We used a machine-learned model to estimate what the named method would give for every value below; these are not calculations or measurements. Some random noise has been added.

We report the ML-estimated HSE06 defect binding energy (pair and separate parts all uncharged, positive means bound) for BN (P63/mmc) with the Ag_B substitutional defect sitting right next to the Bi_N substitutional defect as 4.89 eV.
In the case of the nearest-neighbour pair of Na substituting for Mo and the Ta_i defect in bulk 2H-MoS2, the binding energy (energy released when two neutral defects form a neutral pair) from ML-estimated HSE06 is 2.3 eV.
This section concerns Zn at an interstitial site in the first coordination shell of La substituting for Mg in rock-salt MgO, whose pair stabilization energy (energy saved by combining two neutral defects into a neutral complex) in ML-estimated HSE06 is 1.8 eV.
For reference, the ML-estimated HSE06 pairing energy (isolated neutral defects minus neutral pair, positive if bound) for a single O adatom next to H at a site normally held by Se in monolayer WSe2 is 3.2 eV.
Note on a defect pair in orthorhombic Si2N2O with the Ti-on-N substitution next to the N vacancy: neutral binding energy (referenced to the two isolated neutral defects, positive if pairing is favoured) with ML-estimated HSE06 is 2.1 eV.
Entry for S substituting for O paired with Si at a site normally held by Y at nearest-neighbour distance in Y2O3 (Ia-3) (remark: all defects neutral): ML-estimated HSE06 defect-pair binding energy = 0.75 eV.
Within ML-estimated HSE06, the pair binding energy (neutral charge states, negative if unbound) for one Be atom in place of a host W atom directly beside a single P atom replacing W in monolayer WS2 comes to 1.7 eV.
The ML-estimated HSE06 functional places the defect binding energy (pair and separate parts all uncharged, positive means bound) for a pair of adjacent defects in GaSb comprising the Ni_Ga substitutional defect and the Fe interstitial at 1.42 eV.
For the defect-defect binding energy for Se on the F sublattice and Te occupying one F site in adjacent positions in the CaF2 lattice (remark: all defects neutral), the ML-estimated HSE06 value is 1.7 eV.
